Estimated by a model fitted to DFT

When fcc Cu (100) grown on A15 Nb3Te (111) is calculated with ML-r2SCAN+rVV10, the ideal work of separation is 3.25 J m⁻².